ML-DFT (r2SCAN) predicts that a-SiO₂/a-HfO₂ (oxide layer: 50% Ba + 50% Zr) (remark: a learned potential made the glass; this method failed a lab check; the HfO2 is largely crystalline) has a threshold voltage shift of -0.860 V.